amorphous silicon aluminum strontium oxynitride (Al/(Si+Al+Sr) = 0.14, Sr/(Si+Al+Sr) = 0.08, N/(N+O) = 0.72); ML-r²SCAN+rVV10 (remark: a learned potential made the glass); density 3.10 g/cm³
amorphous lanthanum zirconium oxynitride (Zr/(La+Zr) = 0.35, N/(N+O) = 0.25); ML-r²SCAN+rVV10 (remark: a learned potential made the glass); density 5.94 g/cm³
amorphous lanthanum zirconium oxynitride (Zr/(La+Zr) = 0.48, N/(N+O) = 0.5); ML-r²SCAN+rVV10 (remark: a learned potential made the glass); density 5.84 g/cm³
amorphous Ge0.56As0.18Te0.22Se0.04; ML-r²SCAN+rVV10 (remark: a learned potential made the glass); density 5.29 g/cm³
amorphous Zr0.45Sr0.36Si0.19O1.64; ML-r²SCAN+rVV10 (remark: a learned potential made the glass); density 4.48 g/cm³
amorphous Ga0.21As0.24Sb0.22Se0.33; ML-r²SCAN+rVV10 (remark: a learned potential made the glass); density 5.20 g/cm³
amorphous Y36Si33Sr26Li5 oxide; ML-r²SCAN+rVV10 (remark: a learned potential made the glass); density 4.10 g/cm³
amorphous Si0.75Ca0.19Bi0.06O1.78; ML-r²SCAN+rVV10 (remark: a learned potential made the glass); density 2.82 g/cm³
amorphous lanthanum boron oxynitride (B/(La+B) = 0.13, N/(N+O) = 0.3); ML-r²SCAN+rVV10 (remark: a learned potential made the glass); density 5.96 g/cm³
a-HfO2–Nb2O5–Ta2O5 (69.3 mol% HfO2, 20.3 mol% Nb2O5, 10.5 mol% Ta2O5); ML-r²SCAN+rVV10 (remark: a learned potential made the glass); density 7.42 g/cm³
amorphous Ni0.6Hf0.19Co0.08N0.13; ML-r²SCAN (remark: a learned potential made the glass); density 10.51 g/cm³
amorphous Co83Si17 oxide; ML-r²SCAN+rVV10 (remark: a learned potential made the glass); density 4.82 g/cm³
amorphous Sn0.19Sb0.13Se0.68; ML-r²SCAN+rVV10 (remark: a learned potential made the glass); density 5.05 g/cm³
amorphous Mo67Al25Ti8 oxide; ML-r²SCAN+rVV10 (remark: a learned potential made the glass); density 4.28 g/cm³
amorphous Bi0.72Nb0.28O1.78; ML-r²SCAN+rVV10 (remark: a learned potential made the glass); density 7.47 g/cm³
amorphous Te0.63B0.23Bi0.14O1.81; ML-r²SCAN+rVV10 (remark: a learned potential made the glass); density 5.59 g/cm³
amorphous Ge60Se29Te11; ML-r²SCAN+rVV10 (remark: a learned potential made the glass); density 5.05 g/cm³
amorphous Si0.78Y0.22O1.89; ML-r²SCAN+rVV10 (remark: a learned potential made the glass); density 2.93 g/cm³
amorphous As17Se50Te33; ML-r²SCAN+rVV10 (remark: a learned potential made the glass); density 4.92 g/cm³
amorphous Ge30Te53Se17; ML-r²SCAN+rVV10 (remark: a learned potential made the glass); density 5.13 g/cm³
amorphous silicon aluminum oxynitride (Al/(Si+Al) = 0.05, N/(N+O) = 0.34); ML-r²SCAN+rVV10 (remark: a learned potential made the glass); density 2.59 g/cm³
amorphous Si83Mg17 oxynitride with 43% N; ML-r²SCAN+rVV10 (remark: a learned potential made the glass); density 2.75 g/cm³
amorphous W0.49Mo0.31N0.2; ML-r²SCAN (remark: a learned potential made the glass); density 14.37 g/cm³
amorphous Ge0.26Sb0.06Se0.68; ML-r²SCAN+rVV10 (remark: a learned potential made the glass); density 4.27 g/cm³
amorphous Ni0.39Si0.15B0.46; ML-r²SCAN (remark: a learned potential made the glass); density 6.02 g/cm³
amorphous Sn0.06Ge0.21Sb0.18Te0.55; ML-r²SCAN+rVV10 (remark: a learned potential made the glass); density 5.76 g/cm³
amorphous Hf0.55Al0.25Si0.16Te0.04O1.88; ML-r²SCAN+rVV10 (remark: a learned potential made the glass); density 6.82 g/cm³
amorphous Si70Al30 oxynitride with 41% N; ML-r²SCAN+rVV10 (remark: a learned potential made the glass); density 2.83 g/cm³
amorphous La49Al32Si19 oxide; ML-r²SCAN+rVV10 (remark: a learned potential made the glass); density 4.81 g/cm³
amorphous Ti55Co28B17; ML-r²SCAN (remark: a learned potential made the glass); density 5.75 g/cm³
amorphous Ge0.39Sb0.21Te0.22Se0.18; ML-r²SCAN+rVV10 (remark: a learned potential made the glass); density 5.42 g/cm³
amorphous Si0.48La0.29Bi0.23O1.74; ML-r²SCAN+rVV10 (remark: a learned potential made the glass); density 5.26 g/cm³